Task: estimate the ML model of a dielectric-dependent hybrid with spin–orbit coupling result for LaInO3/La0.5Bi0.5ScO3 on GdScO3(001) (remark: this method failed a lab check).
Answer: hole barrier from the first layer into the second -0.54 eV

Q: What does ML-r2SCAN+rVV10 give for amorphous 50.3HfO<sub>2</sub>-20.4La<sub>2</sub>O<sub>3</sub>-15.6Al<sub>2</sub>O<sub>3</sub>-13.6SiO<sub>2</sub> (mol%) (remark: a learned potential made the glass)?
A: The Young's modulus is 109 GPa.